ML estimates for possibly hypothetical materials (not first-principles results):

compound; space group; functional; result
Y3In4Se2; P-62m; ML-r2SCAN; lowest plasma frequency 2.35 eV
rhombohedral Nb2RuAg16; R3m; ML-r2SCAN; states at the Fermi level 0.429 per eV per atom